Estimates from a network trained on simulations for known or invented materials (not simulated directly):

We ran ML-r2SCAN+rVV10 on Pa-3 PdAs2(110) on Pmc2_1 ScAlN2(010) [wurtzite (10-10)] and found that its interfacial dipole is 2.47 eV.

When C2/c ZnSiO3(110) on Pbam Ca2SnO4(101) is calculated with ML-r2SCAN+rVV10, the interfacial dipole is 2.08 eV.